Task: estimate the ML-r²SCAN result for RbAgHfF₆ (space group P3̄1c).
Answer: ε(0) 6.08

Task: estimate the ML-r2SCAN+U and HSE06 result for HgZn₂PdO₄ (space group P2/m).
Answer: ε(0) 9.4

Q: What does ML-r²SCAN give for BaAl₂TeO₆ (space group Pc)?
A: The ε(0) is 11.6.

Q: What does ML-r2SCAN and r2SCAN+rVV10 give for C₂₃H₃₀O₉ (space group P1)?
A: The ε(0) is 3.68.

Q: What does ML-r2SCAN+D4 give for Cs₇SrI₉ (space group Ibam)?
A: The ε(0) is 5.65.

Task: estimate the ML-r2SCANh result for Au(SO₂)(AsF₆) (space group P2₁/c).
Answer: ε(0) 4.20

Task: estimate the ML-r2SCAN, with HSE06's ε∞ result for double perovskite LiLa₂RuO₆.
Answer: ε(0) 24.6

Q: What does ML-r2SCAN and r2SCAN+rVV10 give for In2Te5 (space group Cmc21)?
A: The ε(0) is 32.4.

Task: estimate the ML-r2SCAN+U and HSE06 result for La₃VO₅(OH)₃ (space group P2₁/m).
Answer: ε(0) 16.9

Task: estimate the ML-r2SCAN and PBEsol+U result for Ag₄MnGa₂S₆ (space group P2₁/c).
Answer: ε(0) 11.6

Q: What does ML-r2SCAN+rVV10 give for Ca₈AsBr₁₀N (space group I4₁/amd)?
A: The ε(0) is 8.9.

Task: estimate the ML-r²SCAN result for Sr₂Lu₂Mg₄Al₄O₁₅ (space group C2).
Answer: ε(0) 13.8

Task: estimate the ML-r²SCAN result for Li₂Mo₃Se₄ (space group P1̄).
Answer: ε(0) 17.2

Q: What does ML-r2SCAN+rVV10 and PBEsol+U give for Pb3Rh2S7 (space group P63)?
A: The ε(0) is 34.0.

Task: estimate the ML-r2SCAN and r2SCAN+rVV10 result for Tl2PdAs4Se8 (space group Cm).
Answer: ε(0) 20.6

Task: estimate the ML-r²SCAN result for Rb₃VOF₅ (space group I4mm).
Answer: ε(0) 6.9